melt-quenched amorphous gallium-selenium-sulfur (19 at.% Ga, 32 at.% Se and 49 at.% S) / an ML model of a learned potential / mass density ρ_m 3.29 g/cm³
Li2PdFe(110) [F-43m, #216] / ML-DFT (PBEsol) / γ_surf 1.12 J/m^2